# Neural-network predictions

[ML-r2SCAN+rVV10] RbSCP in Pnma: hole density of states mass = 4.2 m_e
[ML-DFT-r2SCAN] TiCs2OF4 in Cmcm: hole density of states mass = 18.6 m_e
[ML-r2SCAN+rVV10] ordered MgTe0.5S0.5 in P3m1: hole density of states mass = 2.61 m_e
[ML-DFT-r2SCAN] Y2Cu2W3O15 in Pbcn: hole density of states mass = 10.2 m_e
[ML-DFT-r2SCAN] RbCrTe2O8 in P-3: hole density of states mass = 13.9 m_e
[ML-r2SCAN+rVV10] HgGdCsO3 in P1: hole density of states mass = 5.8 m_e
[ML-r2SCAN+rVV10] SnYSrF9 in P-1: hole density of states mass = 14.6 m_e
[ML-r2SCAN+rVV10] Rb4LiCl5 in I4/m: hole density of states mass = 10.2 m_e
[ML-DFT-r2SCAN] KSiO5As in Pna2_1: hole density of states mass = 8.4 m_e
[ML-r2SCAN+rVV10] Cu2CsCl5 in Pnma: hole density of states mass = 9.3 m_e
[ML-DFT-r2SCAN] Mg15ZnSn16P32 in I-4: hole density of states mass = 1.57 m_e
[ML-DFT-r2SCAN] TiAl4La4CaO15 in Pmma: hole density of states mass = 3.9 m_e
[ML-r2SCAN+rVV10] Ge5H4LiNO3Se in P-1: hole density of states mass = 3.35 m_e
[ML-r2SCAN+rVV10] ScNa2SbS4 in P2/m: hole density of states mass = 1.09 m_e
[ML-DFT-r2SCAN] PdAg2F4 in I4/mmm: hole density of states mass = 8.0 m_e
[ML-r2SCAN+rVV10] HgRb3Cl5 in I4/mcm: hole density of states mass = 8.0 m_e
[ML-DFT-r2SCAN] NaHoW2O8 in P2/c: hole density of states mass = 5.3 m_e
[ML-DFT-r2SCAN] RuBaO5 in Imm2: hole density of states mass = 9.4 m_e
[ML-DFT-r2SCAN] SnHgSrBa in F-43m: hole density of states mass = 0.87 m_e
[ML-r2SCAN+U] TiBi4As4WS2O15 in P-1: hole density of states mass = 3.9 m_e
[ML-r2SCAN+rVV10] ScTlSiS4 in P2_1: hole density of states mass = 2.33 m_e
[ML-DFT-r2SCAN] ZnAl2Nb3BO13 in Pban: hole density of states mass = 7.3 m_e
[ML-r2SCAN+rVV10] Ni3In4Al2Se4O8 in P-1: hole density of states mass = 4.1 m_e
[ML-DFT-r2SCAN] MnPb2S2F2 in P-4m2: hole density of states mass = 4.6 m_e